- Sr2YBiSe5 (P-1), palladium substitutional on strontium, in the growth environment that most promotes this defect: ML-r2SCAN+rVV10 with HSE06 band edges (remark: further charges may be stable) defect formation energy at mid-gap 1.0 eV
- PdSn3–ZnO (000-1) interface: ML-r2SCAN meta-GGA specific interfacial energy 0.9 J/m²
- Cu4HfO4 (P2_1), lead substitutional on hafnium: an ML model of the study of a defect (r2SCAN, against HSE06's band edges, with one trapped carrier's self-interaction removed) (remark: further charges may be stable) formation energy of the defect with the Fermi level at mid-gap, under growth conditions that favour it 0.9 eV
- amorphous Ge14Te63Se23: ML-r2SCAN meta-GGA (remark: a learned potential made the glass) dielectric constant κ (static) 24
- Fm-3m CaTe(100) on P42/mnm CoF2(110): ML-r2SCAN+rVV10 with HSE06 band edges valence band offset ΔE_v (positive if lower in CoF2) 2.5 eV
- La7PN5 (Cmcm): ML-DFT (PBEsol) formation energy -1.4 eV per atom
- Zr10C9 (C2/c): ML-DFT (PBEsol) bulk modulus K 211 GPa
- BaCa2Ag6 (P6/mmm): ML-r2SCAN meta-GGA bulk modulus K 44 GPa
- CrSr deposited on a-HfO2: ML-r2SCAN meta-GGA (remark: a learned potential made the glass; this method failed a lab check) effective work function 3.3 eV
- Cd8In16O31Se (R3m): ML-r2SCANh estimated band gap 1.8 eV
- TiPdGe (P-62m), (0001) slab: ML-r2SCAN meta-GGA work function φ 4.0 eV
- Sr2ZnPtO6 (R-3), neutral oxygen vacancy, O-rich chemical potentials: ML-r2SCAN meta-GGA energy of formation 1.1 eV
- NaNdTi2O6 (Pmn21): ML-r2SCAN meta-GGA formation energy -3.3 eV per atom
- BaPd3Au9 (P4/nmm): ML-r2SCAN meta-GGA formation energy -0.3 eV per atom
- Ag16InGa15O24S8 (P1), (1 1 0) slab: ML-r2SCAN meta-GGA surface energy γ 0.8 J/m²
- a-Si–La–O (18.5 at.% Si, 17.8 at.% La and 63.7 at.% O): ML-r2SCAN meta-GGA (remark: a learned potential made the glass) formation energy per atom -3.4 eV per atom
- BaY2O4 (Pnma), Li on Y's site, in the growth that favours it most: ML-r2SCAN with HSE06 band edges (remark: further charges may be stable) defect formation energy at mid-gap 0.6 eV
- amorphous Ge47As13Se40: ML-r2SCAN+D3 (remark: a learned potential made the glass) formation energy per atom -0.1 eV per atom
- Pm-3m TiRu(100) on P-3m1 MgAl2C2(0001): ML-r2SCAN+rVV10 with HSE06 band edges (remark: this method failed a lab check) n-type barrier height 1.4 eV
- CdAl5 (P6/mmm), (11-21) slab: ML-r2SCAN meta-GGA work function φ 4.1 eV
- TlH2RuO4 (R3): ML-r2SCAN meta-GGA estimated band gap 0.7 eV
- Si1−xGex (x = 0.53125)/Si interface, coherently strained to (001)-oriented Si0.625Ge0.375: ML-HSE06 with spin–orbit coupling (remark: this method failed a lab check) valence band offset ΔE_v (positive if lower in Si) 0.4 eV
- amorphous Fe67Ti24B9: ML-r2SCAN meta-GGA (remark: a learned potential made the glass) formation energy per atom 0.0 eV per atom
- La2AuPt3Al2 (P3m1): ML-r2SCAN meta-GGA rigidity modulus 36 GPa
- SiScLaOxNy glass (Si:Sc:La = 54:24:22, O:N = 73:27): ML-r2SCAN meta-GGA (remark: a learned potential made the glass) estimated E_g including tail states 3.3 eV
- amorphous Ta51Ti49 oxide: an ML model of a learned potential mass density ρ_m 5.5 g/cm³
- SiCaOxNy glass (Si:Ca = 97:3, O:N = 50:50): ML-r2SCAN+rVV10 (remark: a learned potential made the glass) formation energy per atom -1.9 eV per atom
- Y2Ge2O7 (Fd-3m), (1 1 1) slab: ML-r2SCAN meta-GGA surface energy γ 1.6 J/m²
- Al0.5625Ga0.4375As0.6875Sb0.3125/Zn0.3125Cd0.6875Se on In0.75Ga0.25As(110): ML-HSE06 with spin–orbit coupling (remark: this method failed a lab check) conduction band offset ΔE_c (positive if lower in Al0.5625Ga0.4375As0.6875Sb0.3125) -0.6 eV
- Mg3ZnO4 (P4/mmm), (1 0 3) slab, from the bulk band edges: ML-r2SCAN meta-GGA ionization potential 4.7 eV
- cubic C (110)/orthorhombic BaAu2P4 (001) heterojunction: ML-r2SCAN+rVV10 with HSE06 band edges valence band offset ΔE_v (positive if lower in BaAu2P4) -0.9 eV
- VPtIn (F-43m): ML-r2SCAN meta-GGA bulk modulus K 140 GPa